Surrogate-model predictions

| Crystal | System | Theory | Fixed-charge binding energy (q = +2) [eV] |
|---|---|---|---|
| zinc-blende SiC | Ag_C-F_i complex | ML-estimated HSE06 | 1.4 |